Rough figures, taken from calculations and perturbed at random.

For the C-P pair (CSi–PSi) in c-Si, the lowest energy found relative to the nearest pair (charge +1, 4.52 Å apart) at the approximate r2SCAN level of theory is -0.69 eV.
The upper bound on the migration barrier (in all three dimensions) obtained with approximate r2SCAN for Li diffusing interstitially in SnO$_2$ (P4$_2$/mnm, rutile, singly positive) is about 2.38 eV.
Approximate r2SCAN solute-vacancy binding energy (positive if they attract) for vacancy-mediated Ru diffusion on the Ti sublattice in Ti (P6$_3$/mmc, hcp): about 0.25 eV.
Turning to a Σ3 twist (110) grain boundary in Mo with S for its roomy atom, the approximate LDA (VASP, on a learned potential's structure, mesh ang: 32) segregation energy per defect amounts to -0.72 eV.
The approximate r2SCAN result for the segregation energy per defect of Mo Σ3(110) twist GB + S_Mo (large-volume site) is about -0.7 eV.
For the Hf-Nb pair (HfZr–NbZr) in baddeleyite (ZrO$_2$), the binding energy (positive if they attract) (between neutral defects) at the approximate HSE06 level of theory is 0.18 eV.
The approximate r2SCAN (Ansatz, on a learned potential's structure, mesh ang: 32) functional places the segregation energy per defect for a Σ17(410) grain boundary in Cu with its roomy atom taken out at about -0.02 eV.
In this work, the top of the highest hop in which the guest moves for Sc migration by the vacancy mechanism in GaN (P63mc, wurtzite, on Ga's site, paired with a vacancy of Ga, charge -3) at the approximate HSE06 level is 1.48 eV.
If you need the shift of the band offsets (Si0.75Ge0.25 less Si) for a substitutional Pb impurity (Ge or Si site) at the Si$_{0.75}$Ge$_{0.25}$-on-Si(110) interface (0.6×10¹⁴ cm⁻²) (remark: the alloy is an ordered stand-in), approximate r2SCAN gives about 0.0 eV.
The approximate r2SCAN prediction for the lowest energy found relative to the nearest pair (charge +3, 4.16 Å apart) of the Si-vacancy pair (SiSc–VO) in cubic Sc$_2$O$_3$ is 1.15 eV.
